Learned estimates of DFT results for materials that may not exist

When LiIr2SnGe2 in P6_3/mmc is calculated with ML-r²SCAN, the intraband plasma frequency is 5.18 eV.
We ran ML-r²SCAN on YPdCoIn in P-6m2 and found that its intraband plasma frequency is 2.88 eV.
When Hf2VTeAs2 in Cccm is calculated with ML-r²SCAN, the intraband plasma frequency is 2.20 eV.
We ran ML-r²SCAN on Mg5CuZn4 in P4/mmm and found that its intraband plasma frequency is 7.93 eV.
We ran ML-r²SCAN on TiNbAl6 in P-6m2 and found that its intraband plasma frequency is 3.31 eV.
We ran ML-r²SCAN on Nb2RuPd in P4/mmm and found that its intraband plasma frequency is 6.17 eV.
We ran ML-r²SCAN on TiSnCu in P4/nmm and found that its intraband plasma frequency is 3.08 eV.
We ran ML-r2SCAN+rVV10, from the Fermi surface on Mn2Fe5Ni3B7 in Fmmm and found that its ⟨ħω_p⟩ is 2.88 eV.
When lanthanum dialuminide in Ibam is calculated with ML-r²SCAN, the intraband plasma frequency is 3.09 eV.
We ran ML-r2SCAN, from the Fermi surface on LiSnTe2 in P4/mmm and found that its ⟨ħω_p⟩ is 4.78 eV.
We ran ML-r²SCAN on BaZn2Al6 in P4/mmm and found that its intraband plasma frequency is 6.40 eV.
We ran ML-r²SCAN on LaRhGe2 in Cmcm and found that its intraband plasma frequency is 4.52 eV.
When DyNi4Si in Cmmm is calculated with ML-r²SCAN, the intraband plasma frequency is 4.50 eV.
When Ti3Pt2Be4 in C2/m is calculated with ML-r²SCAN, the intraband plasma frequency is 3.28 eV.
We ran ML-r2SCAN, from the Fermi surface on MgCu4P2 in P42/mnm and found that its ⟨ħω_p⟩ is 3.32 eV.
We ran ML-r²SCAN on DyRuGa3 in Pm-3m and found that its intraband plasma frequency is 3.38 eV.